Approximate values: calculated results with some random noise added.

We consider Ca on La's site next to N on O's site in rhombohedral LaAlO3 (R-3c), for which the approximate HSE06 triple donor level (3+/2+) above Ev is about 2.0 eV.
In the approximate r2SCAN description of vanadium hopping between interstitial positions in AlAs (aluminium arsenide) (F4̄3m, zinc-blende, +2 charge state, unpaired electrons: 3), the barrier to long-range migration in three dimensions is 1.56 eV.
The entry for a (101̄1) ruthenium grain boundary doped with O interstitially in void 2 and substitutionally on the tightly packed Ru site records the approximate r2SCAN per-defect segregation energy as about -1.53 eV.
The approximate HSE06 + spin-orbit coupling value of the segregation energy with respect to a bulk site for the Ga dopant occupying Si site 1 in layer 2 of an amorphous Ti₀.₅₀(Si,Ge)0.50 contact to Si₀.₅Ge₀.₅ (3 Ge and 1 Si nearest neighbors, sample 4) is -1.04 eV.
We report the approximate HSE06 interface segregation energy with respect to a bulk-like site in Al₀.₂₅Ga₀.₇₅N for C in place of N at the interface of Al0.25Ga0.75N on GaN(0001) (2.85×10¹⁴ per cm²) as about -0.34 eV.
[approximate r2SCAN] The barrier to long-range migration in three dimensions for vacancy-mediated Li diffusion on the Zn sublattice in ZnS (zinc(II) sulfide) (F4̄3m, zinc-blende, -3 charge state) (remark: The guest and the vacancy have formal charges of one sign, so they may repel, and be kept together only by the definition) is about 1.1 eV.
In this work, the interface segregation energy with respect to a bulk-like site in In₀.₅Ga₀.₅As for In₀.₅Al₀.₅As on (001) In₀.₅Ga₀.₅As with Te substitution for As at the interface (0.72×10¹⁴/cm²) at the approximate r2SCAN level is 0.1 eV.
Checked the approximate r2SCAN transition level (2+/0) above Ev for O on N's site next to O on N's site in BN (F-43m) and got about 3.60 eV.
The binding energy (positive = bound) for neutral pair from neutral constituents obtained with approximate HSE06 for a Ga antisite on the Zn site complexed with an O monovacancy in InGaZnO₄ (indium gallium zinc oxide) (P2/m, chemically ordered alloy) is -0.53 eV.
System: C on the N site complexed with P on the N site in wurtzite gallium(III) nitride (P6₃mc); functional: approximate r2SCAN; lowest calculated energy vs. the NN pair (charge -1, separation 4.5 Å): about -0.21 eV.
With approximate HSE06, the barrier to long-range migration in three dimensions for Ni migration by the interstitial mechanism in Y2O3 (Ia-3, bixbyite, charge +2, unpaired electrons: 2) is about 1.17 eV.
Based on approximate r2SCAN, the energy at the top of the highest solute-atom jump for O migration by the vacancy mechanism in SiC (P63mc, 4H, on Si's site, paired with a vacancy of Si, charge 0, unpaired electrons: 2) (remark: In r2SCAN the search met a form with two or more host atoms on other elements' sites, 5.6 eV under the path's top; The r2SCAN search in 96 sites also met a path whose top is at only about 6.6 eV; If the spin changes on the way, to 0 unpaired electrons, the barrier in r2SCAN could be as low as 5.44 eV; If the spin changes on the way, to 0 unpaired electrons, the barrier in HSE06 could be as low as 5.82 eV, or lower if opposite spins part; In r2SCAN, in the smaller cell, this record's own spin lies at only 6.23 eV at the highest saddle of the path with 0 unpaired electrons) is estimated at about 7.4 eV.
